Estimates from a network trained on simulations:

- NdYSc2O6 (space group Ibca): ML-r2SCAN+U hole mass 3.8 m_e
- LaBiO3 (space group R3c): ML-r²SCAN hole mass 4.0 m_e
- Ag$_2$AsF$_5$ (space group #63): ML-r2SCAN+rVV10 hole mass 3.3 m_e
- PaLiCsTe$_3$ (space group #63): ML-r2SCAN+rVV10 hole mass 25.0 m_e
- Ba4YTaTi3O14 (space group P-31c): ML-r²SCAN hole mass 2.97 m_e
- Bi6H4IrN3O3 (space group P-1): ML-r2SCAN+rVV10 hole mass 0.81 m_e
- Tl3NbSe4 (space group I-43m): ML-r2SCAN+rVV10 hole mass 0.91 m_e
- TiBeAg$_2$S$_4$ (space group #82): ML-r²SCAN hole mass 1.55 m_e
- C12H17NO4Se (space group P21): ML-r2SCAN+rVV10 hole mass 9.6 m_e
- Mn2Nb2Zn2Ni2O11 (space group Pc): ML-r2SCAN+U hole mass 10.9 m_e
- Li4InF7 (space group C2): ML-r²SCAN hole mass 12.3 m_e
- ordered Ge$_{0.5}$Si$_{0.5}$S$_2$ (space group #10): ML-r2SCAN+rVV10 hole mass 0.87 m_e
- Sr$_2$SiO$_2$S$_2$ (space group #11): ML-r²SCAN hole mass 1.25 m_e
- Al$_{20}$FeY$_{11}$O$_{48}$ (space group #22): ML-r²SCAN hole mass 10.3 m_e
- ZrNa$_2$SiO$_5$ (space group #14): ML-r²SCAN hole mass 3.09 m_e
- ZnSn2SiO5 (space group P21): ML-r2SCAN+rVV10 hole mass 1.65 m_e
- RbAuSnS4 (space group Pm): ML-r2SCAN+rVV10 hole mass 1.29 m_e
- SrLa2Cu2O6 (space group I4/mmm): ML-r²SCAN hole mass 0.60 m_e
- RbH$_2$AuO$_2$ (space group #58): ML-r²SCAN hole mass 1.50 m_e
- MnZn$_3$La$_4$O$_{12}$ (space group #2): ML-r2SCAN+U hole mass 1.77 m_e
- C$_{14}$H$_{12}$CoN$_4$O$_2$ (space group #15): ML-r2SCAN+rVV10 hole mass 15.9 m_e
- Ag$_2$Y$_2$As$_3$PSe$_{12}$ (space group #15): ML-r2SCAN+rVV10 hole mass 1.79 m_e
- ZnCdKBr$_5$ (space group #12): ML-r2SCAN+rVV10 hole mass 2.72 m_e
- FrNdMgPo3 (space group C2/c): ML-r2SCAN+rVV10 hole mass 0.61 m_e